# Predictions of a model fitted to DFT for materials that may not exist (not simulated directly)

## K2CuMn2HS4 (#12), temperature: 300
ML-r²SCAN results
κL (avg., isotopically pure, 300 K, r2SCAN-BTE): 1.05 W/m·K

## Sr3AlO4Cl (#140), temp. 300 K
ML-r²SCAN results
κL (isotopically pure): 1.66 W/m·K

## Ba2Sb2O5 (P-1), at 300 K
ML-r²SCAN results
κL (isotopically pure): 1.09 W/m·K

## Ca3Ta2O8 (#64), temp. 300 K
ML-r²SCAN results
κL (isotopically pure): 4.6 W/m·K

## NiZn4Se5 (#156)
ML-r²SCAN results
κL (avg., isotopically pure, 300 K, r2SCAN-BTE): 9.7 W/m·K

## Rb2CeTe3 (#12)
ML-r²SCAN results
κL (avg., isotopically pure, 300 K, r2SCAN-BTE): 0.98 W/m·K

## CsGa3 (I-4m2), at 300 K
ML-r²SCAN results
κL (isotopically pure): 1.52 W/m·K

## Au2GeMoO6 (#81), temp. 300 K
ML-r²SCAN results
κL (isotopically pure): 2.34 W/m·K

## Tl2Ge2S5 (C2/c)
ML-r2SCAN+rVV10 results
κL (avg., isotopically pure, 300 K, r2SCAN-BTE): 0.47 W/m·K

## Sr3Li4CrNi3SnO13 (#2), temp. 300 K
ML-r2SCAN+U results
κL (isotopically pure): 3.17 W/m·K

## Ba5Ca5Te2Se8 (#5), temp. 300 K
ML-r2SCAN+rVV10 results
κL (isotopically pure): 2.64 W/m·K

## BaCaMnS3 (#62), temperature: 300
ML-r2SCAN+rVV10 results
κL (avg., isotopically pure, 300 K, r2SCAN-BTE): 2.22 W/m·K